# Values estimated by a neural network (not first-principles results)

We ran ML-r2SCAN on the (170) facet of Ti2CuGeSi3 in Cmcm and found that its work function is 4.50 eV.
We ran ML-r2SCAN on the (110) facet of Ca2YMg8B18Rh3 in Cmmm and found that its specific surface energy is 1.80 J m-2.
We ran ML-r2SCAN+U on Ga3In(PO4)4 in C2/m and found that its estimated VBM–CBM gap is 4.20 eV.
When GdPdSn in Pnma is calculated with ML-r2SCAN, the plasma energy ħω_p is 3.38 eV.
We ran ML-r2SCAN on the (100) facet of Zn2ZrO4 in P4122 and found that its ionization energy is 6.07 eV.
When amorphous Sn26Se52S22 is calculated with ML-r2SCAN (remark: a learned potential made the glass), the low-frequency dielectric constant is 12.0.
When SrLa2Ta16O44 in P21 is calculated with ML-HSE06, the ion-clamped dielectric constant is 4.46.
We ran ML-r2SCAN+U+rVV10 and HSE06 on MgTl2VGe2Br12 in P-1 and found that its static dielectric constant κ is 15.4.
We ran ML-HSE06 on Sr2CePaO6 in Fm-3m and found that its estimated VBM–CBM gap is 2.67 eV.
When Re(0001) on PtSi(011) (MnP structure) is calculated with ML-r2SCAN+rVV10 (remark: this method failed a lab check), the interfacial work of separation is 3.51 J m-2.
We ran ML-r2SCAN+rVV10 with HSE06 band edges on interstitial Te in AgGaTe2 in I-42d (in the growth that favours it most) (remark: further charges may be stable) and found that its formation energy with the Fermi level at midgap is 1.95 eV.
We ran ML-r2SCAN+rVV10 with HSE06 band edges on P63mc CdSe(10-10) on I41/amd GdVO4(110) (remark: 4f levels left out) and found that its valence-band edge of the film above that of the substrate is 2.92 eV.
We ran ML-r2SCAN on the (11-20) facet of Zn2GeCu in R-3m and found that its specific surface energy is 0.69 J m-2.
When Mg26.2Al19O54.8 glass is calculated with ML-r2SCAN (remark: a learned potential made the glass), the low-frequency dielectric constant is 9.3.
When the Gd–Ni antisite pair in Fe2NiGdAl4 in R-3m (charge: 0) is calculated with ML-r2SCAN, the ΔE for site exchange of a nearby atom pair is 3.28 eV.
When P41212 TeO2(100) on I41/a CaMoO4(001) is calculated with ML-r2SCAN+rVV10 with HSE06 band edges, the valence-band edge of the film above that of the substrate is 1.44 eV.
When Ba2Cu(BO3)2 in C2/m is calculated with ML-r2SCAN, the bulk elastic modulus is 74 GPa.
When amorphous Ti51Mo9Co28P12 is calculated with ML-r2SCAN (remark: a learned potential made the glass), the energy of formation ΔEf is -0.34 eV per atom.
When Zr33.1Y3.3O49N14.6 glass is calculated with ML-r2SCAN+rVV10 (remark: a learned potential made the glass), the energy of formation ΔEf is -3.19 eV per atom.
When a solid solution of bromine in titanium at a temperature of 800 K is calculated with ML-r2SCAN, the intergranular segregation free energy is -0.53 eV.
We ran ML-r2SCAN on the (0001) surface of ErCuPb in P63mc and found that its specific surface energy is 1.40 J m-2.
We ran ML-r2SCAN on the (0001) facet of TiNiRh2 in P63/mmc and found that its work function is 4.79 eV.
We ran ML-r2SCAN on Mg16TeSe3S12 in Cmm2 and found that its bulk elastic modulus is 56 GPa.
We ran ML-r2SCAN+rVV10 on B14.3Ba10.2La9.8Ti6.5O59.3 glass (remark: a learned potential made the glass) and found that its energy of formation ΔEf is -3.23 eV per atom.
We ran ML-r2SCAN+U+rVV10 on Au6S2I7Br7 in Cm and found that its hole mass is 2.05 mₑ.
When Hf24.6La15.7O33.4N26.3 glass is calculated with ML-r2SCAN with HSE06's shift (remark: a learned potential made the glass; this method failed a lab check), the estimated Tauc bandgap Eg is 3.25 eV.
We ran ML-r2SCAN on Ti18.3Na15.3Al8.9O57.5 glass (remark: a learned potential made the glass) and found that its low-frequency dielectric constant is 13.1.
We ran ML-r2SCAN on Ac2ScInO6 in P21/m and found that its isotope-pure κph at T = 300 K, averaged over directions (BTE, r2SCAN) is 3.00 W m⁻¹ K⁻¹.
We ran ML-r2SCAN on crystalline Ti3ScN4 on amorphous Al2O3 (remark: a learned potential made the glass; this method failed a lab check) and found that its eWF is 3.36 eV.
We ran ML-r2SCAN+rVV10 on bilayer Mg2Sc2Te5 (remark: this method failed a lab check) and found that its work of adhesion is 0.281 J m-2.
We ran ML-r2SCAN on ErSn2CrO6 in P1 and found that its bulk elastic modulus is 145 GPa.
When Mg3Pt5Be in P-62m is calculated with ML-r2SCAN, the plasma energy ħω_p is 5.33 eV.